SrPd3Pb4O12 (space group Im-3, no. 204), neutral vacant oxygen site, O-rich / ML-r2SCAN / formation energy E_f: 1.64 eV
Pt, dilute-limit Y incorporation / ML-r2SCAN / impurity solution energy relative to its pure element: -3.85 eV